Output of a DFT surrogate for real and hypothetical materials (not simulated directly)

We ran ML-r2SCAN meta-GGA on Hf4MgAg2P6 in I-42m (remark: without LO-TO splitting) and found that its highest zone-center phonon is 362 cm⁻¹.
We ran ML-r2SCAN meta-GGA on Sr9Y2O12 in P-3m1 (remark: without LO-TO splitting) and found that its highest zone-center phonon is 526 cm⁻¹.
We ran ML-r2SCAN meta-GGA on La4ReSi6O20 in P63mc, hexagonal (remark: without LO-TO splitting) and found that its highest zone-center phonon is 1100 cm⁻¹.
When Ag2HRuF6 in Amm2, orthorhombic is calculated with ML-r2SCAN meta-GGA (remark: without LO-TO splitting), the highest zone-center phonon is 2243 cm⁻¹.
When MgTiCrO6 in R3, rhombohedral is calculated with ML-r2SCAN meta-GGA (remark: without LO-TO splitting), the highest zone-center phonon is 847 cm⁻¹.
When Ba2(VO4)I in P21/c, monoclinic is calculated with ML-r2SCAN meta-GGA (remark: without LO-TO splitting), the highest zone-center phonon is 910 cm⁻¹.
When Ti4SnO10 in P-421m, tetragonal is calculated with ML-r2SCAN+rVV10 (remark: without LO-TO splitting), the highest zone-center phonon is 827 cm⁻¹.
We ran ML-r2SCAN meta-GGA on RbH3PO3F in P21/c, monoclinic (remark: without LO-TO splitting) and found that its highest zone-center phonon is 2823 cm⁻¹.